Compound; Space group; Functional; Enthalpy of formation [eV atom⁻¹]
Rb6MgS4; P63mc; ML-r²SCAN+rVV10; -1.35